Source of all values: a machine-learned model estimating the named method's output, not calculations or measurements. Some random noise has been added.

For the Al-on-Ge substitution at the boundary between Ge(111) and a film of Zr (remark: an idealized interface), we find the ML-r2SCAN interface segregation energy (referenced to the dopant inside the semiconductor, negative if the best interface site attracts it) to be -0.88 eV.
Next is an interface between Hf5Ge3 and SiGe(001) containing substitutional In (remark: an idealized interface), where ML-r2SCAN puts the best-site segregation energy (interface minus semiconductor interior) at -0.8 eV.
ML-r2SCAN predicts the solute segregation energy (energy with the dopant at its preferred interface site less that with it in the semiconductor) for a single Mg atom replacing Ge located at the Ge(111)/WGe2 boundary (remark: an idealized interface) to be -1.73 eV.
For a single Cr interstitial at the interface of Sn on Si(111) (remark: an idealized interface), ML-r2SCAN gives the segregation energy per dopant atom as -0.6 eV.
Result for an extra Na atom between lattice sites located at the Si(001)/ScRh3 boundary (remark: an idealized interface), ML-r2SCAN level, bulk-to-interface transfer energy (dopant energy at the best interface site minus that in the semiconductor): -0.9 eV.
For one Co atom in an interstitial position located at the Si(001)/amorphous ScTaO4 boundary (remark: an idealized interface; a learned potential made the glass), we find the ML-r2SCAN dopant segregation energy to be -0.2 eV.
Method: ML-r2SCAN; property: bulk-to-interface segregation energy; structure: Sb substituting for Si at an interface site in the RhSi/Si(110) stack (remark: an idealized interface); value: about -1.03 eV.
Modelling the Cl_i defect in the interfacial region of Eu (bcc)/Si(001) (remark: an idealized interface) with ML-r2SCAN, one finds that the best-site segregation energy (interface minus semiconductor interior) is -7.3 eV.
The value we adopt for the ML-r2SCAN interface segregation energy (lowest-energy interface site minus semiconductor bulk site) of interstitial vanadium at the interface between Eu and SiGe(001) (remark: an idealized interface) is -2.75 eV.
The entry for an interstitial Al atom placed at the TaAl3-on-Si(001) interface (remark: an idealized interface) records the ML-r2SCAN segregation energy (minimum dopant energy over interface sites minus its energy within the semiconductor) as -1.0 eV.
According to ML-r2SCAN, the dopant segregation energy for an interface between ScGa2 and SiGe(001) containing a substitutional As atom (remark: an idealized interface) equals about -1.3 eV.
With ML-r2SCAN, the segregation energy (energy change on moving the dopant from inside the semiconductor to its most stable interface site) for an interface between amorphous Sc0.9Hf0.1O1.55 and Si(001) containing Sn on the Si sublattice (remark: an idealized interface; a learned potential made the glass) is about -0.1 eV.
Based on ML-r2SCAN, the segregation energy (best interface site versus semiconductor bulk, negative values favour pile-up) for an interface between CoSi and Ge(111) containing Bi on the Ge sublattice (remark: an idealized interface) is estimated at -0.8 eV.
The ML-r2SCAN data give the segregation energy for W at an interstitial site in the interfacial region of MoNi4/Si(111) (remark: an idealized interface) as -3.4 eV.
The interface segregation energy for CaSi on Si(110) with substitutional Al at the interface (remark: an idealized interface), according to ML-r2SCAN, is -0.4 eV.
Method: ML-r2SCAN; property: interfacial segregation energy (energy at the preferred interface site, taking the semiconductor interior as zero); structure: an extra Ag atom between lattice sites where NiSi2 (fluorite type) meets SiGe(110) (remark: an idealized interface); value: -1.2 eV.
